Rough figures, taken from calculations and perturbed at random

Calculations on Ge on Al's site next to Zn on Al's site in wurtzite AlN in P63mc with approximate HSE06 yield a binding energy E_b (positive = bound) for neutral pair from neutral constituents of 5.45 eV.